The following values are all machine-learning estimates of the named functional's results, rather than calculations or measurements. Some random noise has been added.

In this work, the defect-pair binding energy (all species neutral, positive for attraction) for the Ta interstitial next to the Cl_i defect in GaSb at the ML-estimated HSE06 level is about 1.3 eV.
Q: What is the ML-estimated HSE06 association energy (energy released on pairing, with all species neutral) for W at a site normally held by La as a nearest neighbour of an extra vanadium atom between lattice sites in LaAlO3? A: 5.11 eV.
Density functional theory with ML-estimated HSE06 puts the binding energy (cost of moving the two defects far apart, all species neutral) for W at a site normally held by In in the first coordination shell of one Na atom in place of a host Zn atom in crystalline InGaZnO4, with Ga and Zn ordered in rows at 1.66 eV.
Modelling Cl at a site normally held by O and the Sc interstitial side by side in La2O3 with ML-estimated HSE06, one finds that the binding energy (separated minus paired, all defects neutral) is -0.2 eV.
For the Sn-on-Hf substitution as a nearest neighbour of a single Hf vacancy in HfO2 (Pca21) (remark: all defects neutral), the ML-estimated HSE06 pair binding energy is about -0.10 eV.
For Bi on the S sublattice adjacent to F at a site normally held by S in bulk 2H-WS2, the pair binding energy (neutral charge states, negative if unbound) expected from ML-estimated HSE06 is about 1.1 eV.
For the pair binding strength (energy by which the neutral pair lies below its separate neutral constituents) for the nearest-neighbour pair of an added Mn atom on top of the layer and P substituting for Se in monolayer MoSe2, the ML-estimated HSE06 value is about 1.7 eV.
Estimated pair stabilization energy (energy saved by combining two neutral defects into a neutral complex) for a single Sb atom replacing Mo next to Ge substituting for Te in monolayer MoTe2 (ML-estimated HSE06): about 1.2 eV.
For a system consisting of interstitial Mn and a single O vacancy side by side in rutile GeO2, the ML-estimated HSE06 defect binding energy (pair and separate parts all uncharged, positive means bound) is 2.3 eV.
In the case of the nearest-neighbour configuration of a vacant F site and a single Ti atom replacing Ca in CaF2 (Fm-3m), the defect-pair binding energy (all species neutral, positive for attraction) from ML-estimated HSE06 is -0.2 eV.
Note on an extra N atom between lattice sites immediately neighbouring Ag at an interstitial site in anatase TiO2: neutral-state binding energy with ML-estimated HSE06 is 2.83 eV.
When the Mn-on-B substitution paired with the V_As defect at nearest-neighbour distance in zinc-blende BAs is treated with ML-estimated HSE06, the pair stabilization energy (energy saved by combining two neutral defects into a neutral complex) is about 2.52 eV.
Our ML-estimated HSE06 estimate of the neutral binding energy (referenced to the two isolated neutral defects, positive if pairing is favoured) for GaP (F-43m) containing substitutional Ta on the Ga site and an interstitial Ru atom as nearest neighbours is 1.9 eV.
The ML-estimated HSE06 prediction for the pairwise binding energy of interstitial Ti and one Bi atom in place of a host C atom side by side in 4H-SiC (remark: all defects neutral) is 0.7 eV.
We consider the Sb-on-P substitution as a nearest neighbour of a single Na interstitial in GaP (F-43m), for which the ML-estimated HSE06 binding energy (cost of moving the two defects far apart, all species neutral) is 0.4 eV.
Turning to the Bi_O substitutional defect next to a single Pt interstitial in wurtzite ZnO, the ML-estimated HSE06 neutral-state binding energy amounts to 2.1 eV.
As for an extra Co atom between lattice sites adjacent to the H-on-O substitution in ZrO2, the pair stabilization energy (energy saved by combining two neutral defects into a neutral complex) with ML-estimated HSE06 comes out at about 2.3 eV.
